TiCo2Ga (space group Cmcm)
functional: ML-r2SCAN+rVV10
modulus of rigidity: 100 GPa